Learned estimates of DFT results for known or invented materials (not simulated directly).

Within ML-r2SCAN+rVV10 with HSE06 band edges, tetragonal MoO₂(100)/scheelite-type HfGeO₄(112) (remark: this method failed a lab check) is found to have an n-type barrier height of 3.08 eV.

Within ML-r2SCAN+rVV10 with HSE06 band edges, monoclinic Nb₆C₅(110)/tetragonal ZnF₂(110) (remark: this method failed a lab check) is found to have an n-type barrier height of 0.98 eV.

Within ML-r2SCAN+rVV10 with HSE06 band edges, CrB-type NiB(010)/cubic ZnSe(100) (remark: this method failed a lab check) is found to have an n-type barrier height of 1.44 eV.

bcc Ta(110)/tetragonal AgIn₅Se₈(001) was studied in ML-r2SCAN+rVV10 with HSE06 band edges (remark: this method failed a lab check), where its n-type barrier height equals 0.67 eV.